# Machine-learning estimates

According to ML-r2SCAN meta-GGA, ordered Mg0.5Cd0.5SiAs2 [#82] (remark: without LO-TO splitting) has a maximum zone-center phonon frequency (no LO-TO splitting) of 394 cm^-1.